These calculated values have been blurred a little, so none is exact

Formula	Symmetry	System	Theory	Remark	Result
4H-silicon carbide	-	C(i)–O(i) pair	approximate HSE	-	binding energy (positive if they attract) (Fermi level at mid-gap) 3.08 eV
monoclinic hafnium oxide	-	N(O)–H(i) pair	approximate HSE	-	transition level above valence band (0/-2) 4.36 eV
ordered Hf0.5Zr0.5O2	Pc	Al(Zr)–C(O) pair, chemically ordered alloy	approximate HSE	the host may rearrange around Al_Zr–C_O(+5); Al_Zr–C_O(+5) may not be converged	transition level above valence band (+5/+3) 2.02 eV